GaN (10$\bar{1}$0)/LaC$_2$ interface | ML-r2SCAN with HSE06 band edges (remark: this method failed a lab check) | barrier height Φ$_{Bn}$ 0.92 eV
AlGaN$_2$ (0001)/CoAl interface | ML-r2SCAN with HSE06 band edges (remark: this method failed a lab check) | barrier height Φ$_{Bn}$ 1.66 eV
CdTe (001)/PdCu$_3$ interface | ML-r2SCAN with HSE06 band edges (remark: this method failed a lab check) | barrier height Φ$_{Bn}$ 0.37 eV
TiIr on 4H-SiC(000-1) | ML-r2SCAN with HSE06 band edges (remark: this method failed a lab check) | barrier height Φ$_{Bn}$ 1.17 eV